Estimated by a model fitted to DFT

Task: estimate the ML-predicted HSE result for a defect pair of a vanadium interstitial and a C substitutional on O in α-aluminum(III) oxide.
Answer: complex binding energy for C_O••• + vanadium_i•• -> (C_O-vanadium_i)••••• (> 0 is attractive) -0.69 eV

Task: estimate the ML-predicted HSE result for the Sc–C complex (Sc_Mg–C_O) in B1 magnesium monoxide (remark: shallow levels aren't counted).
Answer: E_CBM - E(+2/+3) 4.82 eV

Task: estimate the estimated HSE result for the K–Hf complex (K_Al–Hf_Al) in wurtzite aluminium nitride.
Answer: complex binding energy for EF at the VBM (> 0 is attractive) -0.37 eV

Task: estimate the ML-predicted r²SCAN result for Br hopping between interstitial positions in rhombohedral lanthanum aluminium oxide (R-3c) (3+ charge state).
Answer: migration barrier 1.94 eV

Q: What does estimated HSE give for the Cu–In complex (Cu_i–In_Ga) in beta-gallium sesquioxide (remark: shallow levels aren't counted)?
A: The E(+1/+2) - E_VBM is 1.87 eV.

Task: estimate the estimated HSE result for Ag on C's site next to interstitial F in 4H-SiC (P63mc) (remark: shallow levels aren't counted).
Answer: E(+1/+2) - E_VBM 0.5 eV

Q: What does surrogate HSE give for the Si–P complex (Si_Hf–P_O) in monoclinic hafnium(IV) oxide (remark: shallow levels aren't counted)?
A: The E(+5/+7) - E_VBM is 1.07 eV.

Q: What does surrogate HSE give for the K–Pd complex (K_i–Pd_Si) in diamond cubic elemental silicon (Fd-3m) (remark: shallow levels aren't counted)?
A: The E(0/+1) - E_VBM is 0.54 eV.

Q: What does ML-estimated r²SCAN give for Cl migration by the vacancy mechanism in ZrO2 (P21/c) (monoclinic, on O's site, paired with a vacancy of O, charge -1)?
A: The migration barrier is 2.84 eV.

Q: What does surrogate HSE give for the Cl–Mn complex (Cl_i–Mn_Ga) in wurtzite gallium mononitride (P6_3mc) (remark: shallow levels aren't counted)?
A: The E(0/+1) - E_VBM is 1.27 eV.

Task: estimate the estimated HSE result for the Ca–As complex (Ca_Be–As_Be) in wurtzite beryllium monoxide (remark: shallow levels aren't counted).
Answer: E(-1/+1) - E_VBM 5.86 eV

Q: What does ML-predicted HSE give for Al on Si's site next to Na on Si's site in Si2N2O (Cmc21) (remark: shallow levels aren't counted)?
A: The E(-4/-3) - E_VBM is 3.99 eV.

Task: estimate the estimated HSE result for the O–Na complex (O_i–Na_Si) in zirconium(IV) silicate (I4_1/amd).
Answer: complex binding energy for Na_Si′′′ + O_i′ -> (Na_Si-O_i)′′′′ (> 0 is attractive) -0.48 eV

Q: What does ML-HSE give for Si on Sn's site next to Te on O's site in rutile SnO2 (P42/mnm)?
A: The complex binding energy for Si_Sn× + Te_O•••• -> (Si_Sn-Te_O)•••• (> 0 is attractive) is 1.93 eV.

Task: estimate the ML-HSE result for Cu on In's site next to Mg on In's site in bixbyite In2O3 (Ia-3).
Answer: complex binding energy for neutral pair from neutral constituents (> 0 is attractive) 0.85 eV

Task: estimate the surrogate HSE result for the Zn–Al complex (Zn_Ge–Al_Ge) in germanium-I.
Answer: complex binding energy for Al_Ge′ + Zn_Ge′′ + h⁺ -> (Al_Ge-Zn_Ge)′′ (> 0 is attractive) -0.41 eV

Task: estimate the estimated HSE result for Si on Te's site next to Y on Cd's site in zinc-blende CdTe (F-43m).
Answer: complex binding energy for Si_Te′′ + Y_Cd• -> (Si_Te-Y_Cd)′ (> 0 is attractive) 0.84 eV

Q: What does estimated HSE give for the F–B complex (F_i–B_Ga) in zincblende gallium monoarsenide?
A: The complex binding energy for B_Ga× + F_i′ -> (B_Ga-F_i)′ (> 0 is attractive) is 0.08 eV.

Q: What does estimated HSE give for the Fe–O complex (Fe_i–O_P) in 3C-gallium monophosphide?
A: The complex binding energy for O_P• + Fe_i× -> (O_P-Fe_i)• (> 0 is attractive) is 0.48 eV.

Task: estimate the estimated r²SCAN result for In hopping between interstitial positions in cuprite red copper oxide (Pn-3m) (1+ charge state).
Answer: migration barrier 0.48 eV

Q: What does surrogate HSE give for Ba on Si's site next to F on O's site in alpha-quartz SiO2 (P3221) (remark: shallow levels aren't counted)?
A: The E_CBM - E(-1/0) is 5.49 eV.

Task: estimate the estimated HSE result for Lu on Zr's site next to a vacancy of Zr in HfZrO4 (Pc) (an ordered alloy) (remark: shallow levels aren't counted).
Answer: E(-5/-3) - E_VBM 2.17 eV

Q: What does ML-r²SCAN give for W hopping between interstitial positions in anatase titanium(IV) oxide (I4_1/amd) (2+ charge state)?
A: The migration barrier is 1.74 eV.

Q: What does ML-estimated HSE give for the Sr–P complex (Sr_Y–P_O) in cubic yttrium sesquioxide (remark: shallow levels aren't counted)?
A: The E(-1/0) - E_VBM is 2.98 eV.

Task: estimate the ML-estimated HSE result for the Na–P complex (Na_i–P_Si) in beta-trisilicon tetranitride (remark: shallow levels aren't counted).
Answer: E(-2/0) - E_VBM 4.37 eV

Q: What does ML-estimated r²SCAN give for the Ag–vacancy pair moving on the N sublattice in rocksalt zirconium(III) nitride (Fm-3m)?
A: The migration barrier is 4 eV.

Q: What does ML-HSE give for the Ga–Al complex (Ga_Hf–Al_Si) in hafnon (hafnium(IV) silicate) (remark: shallow levels aren't counted)?
A: The E(-1/0) - E_VBM is 1.08 eV.

Q: What does ML-estimated HSE give for N on O's site next to Sn on Ge's site in alpha-quartz GeO2 (P3121) (remark: shallow levels aren't counted)?
A: The E(-1/0) - E_VBM is 3.43 eV.

Task: estimate the surrogate HSE result for the H–B complex (H_i–B_C) in carbon (Fd-3m) (remark: shallow levels aren't counted).
Answer: E(-1/0) - E_VBM 3.82 eV

Task: estimate the surrogate HSE result for a defect pair of a vanadium substitutional on Ge and a B substitutional on Ge in zincblende GeSi (F-43m) (an ordered alloy).
Answer: complex binding energy for EF at the CBM (> 0 is attractive) -0.27 eV

Q: What does ML-estimated r²SCAN give for the Li–vacancy pair moving on the Ni sublattice in fluorite-type nickel disilicide (Fm-3m)?
A: The migration barrier is 3.24 eV.

Task: estimate the ML-estimated HSE result for Al on Zn's site next to K on Zn's site in zinc-blende ZnS (F-43m).
Answer: complex binding energy for neutral pair from neutral constituents (> 0 is attractive) 3.91 eV